formula	space group	theory	shear modulus of elasticity [GPa]
LaGdO3	#62	ML-r2SCAN	57
Pb3O2S	Pmmn	ML-r²SCAN+rVV10	15.7
KSeO2F	#62	ML-r2SCAN	10.1
C21H16ClNO	#2	ML-r²SCAN+rVV10	5.0
CsSb7Cl8O7F2	#61	ML-r²SCAN+rVV10	13.2
KSnO2	Pmmm	ML-r2SCAN	34.7
Hf4LaAg	P4/mmm	ML-PBEsol	40.2
Ta14NiIrW3	#21	ML-r2SCAN	93
Ba3CuGa2	C2/c	ML-r2SCAN	9.4
HfZrIr6	#123	ML-r2SCAN	168
Cs3TlHf2O6	Ama2	ML-r2SCAN	17.4
NbVAu2S14	#38	ML-r²SCAN+rVV10	10.4
C20O16Cl2	#2	ML-r²SCAN+rVV10	6.8
Sc8SiSe4S3	#166	ML-r2SCAN	57
CoAl6Sn2	#189	ML-r2SCAN	34.8
Ti3HfPd12	#187	ML-r2SCAN	86